ML-r2SCAN predicts that BaMn2Y3 (space group #123) has an ω_p of 2.34 eV.